Estimated by a model fitted to DFT

ML-predicted r²SCAN+rVV10 run on Pm-3n Mo3Ge(100) on Fm-3m Li2Se(111) (remark: this method failed a lab check: work of separation) finished: work of separation per unit area = 1.04 J m⁻²
ML-predicted r²SCAN+rVV10 run on rock-salt InTe(100) on top of cubic Mg3NF3(100) (remark: this method failed a lab check: work of separation) finished: work of separation per unit area = 0.61 J m⁻²
ML-predicted r²SCAN+rVV10 run on tetragonal Y2BiO2(103) on top of hcp Er(0001) finished: work of separation per unit area = 2.04 J m⁻²
ML-predicted r²SCAN+rVV10 run on cubic Li2Se(111) on top of hexagonal AgCoO2(0001) finished: work of separation per unit area = 1.72 J m⁻²
ML-predicted r²SCAN+rVV10 run on monoclinic Ni3Sn4(100) on top of cubic LaRu2(100) finished: work of separation per unit area = 2.99 J m⁻²
ML-predicted r²SCAN+rVV10 run on L10 MnPt(101) on top of cubic SrPd2(111) finished: work of separation per unit area = 2.34 J m⁻²
ML-predicted r²SCAN+rVV10 run on hexagonal TaB2(0001) on top of cubic YIr2(111) finished: work of separation per unit area = 4.78 J m⁻²
ML-predicted r²SCAN+rVV10 run on Pm-3m ScRh3(100) on Pnma NaMgF3(101) (remark: this method failed a lab check: work of separation) finished: work of separation per unit area = 1.13 J m⁻²
ML-predicted r²SCAN+rVV10 run on cubic SrMg(111) on top of cubic TiN(100) finished: work of separation per unit area = 1.18 J m⁻²
ML-predicted r²SCAN+rVV10 run on rhombohedral Al4C3(0001) on top of cubic Li2S(111) finished: work of separation per unit area = 0.45 J m⁻²
ML-predicted r²SCAN+rVV10 run on F-43m InAs(100) on Fdd2 Ba3P4(100) finished: work of separation per unit area = 1.5 J m⁻²
ML-predicted r²SCAN+rVV10 run on I4/mmm TiH2(101) on I4/mcm Ta2Ni(211) finished: work of separation per unit area = 3.52 J m⁻²